{"compound": "monoclinic FrNS2O4F2(012)", "space_group": "P2_1/c, #14", "method": "ML-DFT (r2SCAN)", "predicted energy gap at the surface [eV]": 6.33}
{"compound": "triclinic TlAlAs2S5(-111)", "space_group": "P1, #1", "method": "ML-DFT (r2SCAN)", "predicted energy gap at the surface [eV]": 1.94}